Surrogate-model predictions

Crystal  Space group  Method  Compression modulus [GPa]
monoclinic Pb2Ta2O9  C2/c  ML-r2SCAN+U  134
monoclinic TaH4Pd12W3  Pm  ML-DFT-r2SCAN  222